Crystal  Space group  System  Theory  Remark  Result
LiHoP4N8  Pnma, no. 62  at 300 kelvin  ML-r2SCAN meta-GGA  -  lattice thermal conductivity κ_pure of isotopically pure material 7.8 W/mK
(100)-oriented Dy5Se6S surface  C2/m, no. 12  -  ML-r2SCAN+rVV10  -  surface energy 0.75 J/m²
CuZn(110) on BaF2(111) (fluorite structure)  -  -  ML-r2SCAN+rVV10  this method failed a lab check  ideal work of separation 0.43 J/m²
ordered Ba0.75Sr0.25S  P4/mmm, no. 123  -  ML-HSE06 hybrid DFT  -  optical dielectric constant 4.26